Machine-learning estimates, not calculations

Ti3O (0001) [P-31c]/Cs2P3 (111) [Fmmm] by ML-r²SCAN+rVV10 (remark: this method failed a lab check: work of separation) => work per unit area to separate the interface into two free surfaces 1.76 J/m²
V3Si (110) [Pm-3n]/V3Sb (110) [Pm-3n] by ML-r²SCAN+rVV10 => work per unit area to separate the interface into two free surfaces 6.57 J/m²
B6O (10-11) [R-3m]/AgCl (100) [Fm-3m] by ML-r²SCAN+rVV10 => work per unit area to separate the interface into two free surfaces 1.6 J/m²
Zn (0001) [P63/mmc]/Hf2Si (211) [I4/mcm] by ML-r²SCAN+rVV10 => work per unit area to separate the interface into two free surfaces 2.5 J/m²
Mo3Si (110) [Pm-3n]/TiNiSn (110) [F-43m] by ML-r²SCAN+rVV10 (remark: this method failed a lab check: work of separation) => work per unit area to separate the interface into two free surfaces 3.75 J/m²
LaPt2 (100) [Fd-3m]/CrSb (10-10) [P63/mmc] by ML-r²SCAN+rVV10 => work per unit area to separate the interface into two free surfaces 2.14 J/m²
Ta2C (01−12)–CuPd (110) interface by ML-r²SCAN+rVV10 (remark: this method has passed no lab check, and failed one on pairs that react) => reversible work per unit area to separate the interface into two free surfaces 3.83 J/m²
NdSe2 (10-2) [P21/c]/CsBr (110) [Pm-3m] by ML-r²SCAN+rVV10 => work per unit area to separate the interface into two free surfaces 0.39 J/m²
Mg (0001) [P63/mmc]/VB2 (10-11) [P6/mmm] by ML-r²SCAN+rVV10 => work per unit area to separate the interface into two free surfaces 2.27 J/m²
Ga2AsP (112) [P-4m2] [zincblende (110)]/Sr2Nb2O7 (010) [Cmc21] by ML-r²SCAN+rVV10 => work per unit area to separate the interface into two free surfaces 0.85 J/m²
CoPt (101) [P4/mmm]/MgAu (111) [Pm-3m] by ML-r²SCAN+rVV10 => work per unit area to separate the interface into two free surfaces 2.67 J/m²
PdSb2 (111) [Pa-3]/NbSi2 (0001) [P6222] by ML-r²SCAN+rVV10 => work per unit area to separate the interface into two free surfaces 2.88 J/m²
Pnnm Ti2Se(010) on P6/mmm ThIr5(10-10) by ML-r²SCAN+rVV10 => work per unit area to separate the interface into two free surfaces 4.27 J/m²
Te (10-10) [P3121]/NaRhO2 (10-14) [R-3m] by ML-r²SCAN+rVV10 => work per unit area to separate the interface into two free surfaces 0.96 J/m²
Po (100) [Pm-3m]/CuGaTe2 (110) [I-42d] by ML-r²SCAN+rVV10 (remark: this method failed a lab check: work of separation) => work per unit area to separate the interface into two free surfaces 0.39 J/m²
IrGe (001) [Pnma]/Ag (100) [Fm-3m] by ML-r²SCAN+rVV10 => work per unit area to separate the interface into two free surfaces 2.18 J/m²
Nb2GaC (0001) [P63/mmc]/Ca4As2O (001) [I4/mmm] by ML-r²SCAN+rVV10 (remark: this method failed a lab check: work of separation) => work per unit area to separate the interface into two free surfaces 1.58 J/m²
V3Sn (100) [Pm-3n]/Tc (0001) [P63/mmc] by ML-r²SCAN+rVV10 => work per unit area to separate the interface into two free surfaces 4.38 J/m²
W (100) [Im-3m]/AgCd2GaS4 (100) [Pmn21] by ML-r²SCAN+rVV10 (remark: this method failed a lab check: work of separation) => work per unit area to separate the interface into two free surfaces 2.77 J/m²
Al-ended Ti2AlC (0001)–Sb (0001) interface by ML-r²SCAN+rVV10 (remark: this method has passed no lab check, and failed one on pairs that react) => reversible work per unit area to separate the interface into two free surfaces 0.82 J/m²
ThTe (111) [Pm-3m]/Cr2AlC (0001) [P63/mmc] by ML-r²SCAN+rVV10 => work per unit area to separate the interface into two free surfaces 2.88 J/m²
LiPb (10-11) [R-3m]/CuGaS2 (101) [I-42d] by ML-r²SCAN+rVV10 (remark: this method failed a lab check: work of separation) => work per unit area to separate the interface into two free surfaces 1.28 J/m²
LaCu2 (0001) [P6/mmm]/TaIrTe4 (001) [Pmn21] by ML-r²SCAN+rVV10 => work per unit area to separate the interface into two free surfaces 1.34 J/m²
Mg(0001) on Ca-ended CaZrO3(010) (orthorhombic perovskite structure) by ML-r²SCAN+rVV10 (remark: this method failed a lab check: a work of adhesion's change between two substrates) => reversible work per unit area to separate the interface into two free surfaces 0.93 J/m²
LaNi2 (100) [Fd-3m]/Pd4Se (001) [P-421c] by ML-r²SCAN+rVV10 => work per unit area to separate the interface into two free surfaces 4.17 J/m²
WSi2 (001) [I4/mmm]/TiAl (110) [P4/mmm] by ML-r²SCAN+rVV10 => work per unit area to separate the interface into two free surfaces 3.55 J/m²
Fm-3m Al(111) on Pm-3m Na3OCl(100) by ML-r²SCAN+rVV10 (remark: this method failed a lab check: work of separation) => work per unit area to separate the interface into two free surfaces 1.48 J/m²
B13C2 (01-12) [R-3m]/Li2S (110) [Fm-3m] by ML-r²SCAN+rVV10 (remark: this method failed a lab check: work of separation) => work per unit area to separate the interface into two free surfaces 1.25 J/m²
SrRuO3 (010) [Pnma]/Nb3Sn (100) [Pm-3n] by ML-r²SCAN+rVV10 => work per unit area to separate the interface into two free surfaces 4.32 J/m²
Be (10-11) [P63/mmc]/Ti (0001) [P63/mmc] by ML-r²SCAN+rVV10 => work per unit area to separate the interface into two free surfaces 4.06 J/m²
NdMg2 (111) [Fd-3m]/HgI2 (001) [P42/nmc] by ML-r²SCAN+rVV10 (remark: this method failed a lab check: work of separation) => work per unit area to separate the interface into two free surfaces 1.78 J/m²
Ag (110) [Fm-3m]/NbAs2 (001) [C2/m] by ML-r²SCAN+rVV10 => work per unit area to separate the interface into two free surfaces 1.95 J/m²